Within ML-r2SCAN and HSE06, In6Zn2NbScN10 in Pc is found to have a static dielectric constant of 12.3.
RaMgSeO in Fdd2 was studied in ML-r2SCAN and r2SCAN+rVV10, where its static dielectric constant equals 11.5.